Estimated by a model fitted to DFT

Crystal	Symmetry	System	Method	Remark	Result
cubic GaAs	-	Na_Ga-Sc_Ga pair	estimated HSE06	-	complex binding energy with E_F at the valence band's top 0.09 eV
zinc-blende SiGe	F-43m	complex of Ga in place of one Si atom and substitutional Li on the Ge sublattice, an ordered alloy	surrogate HSE06	shallow levels aren't counted	-1/-2 level relative to the VBM 0.61 eV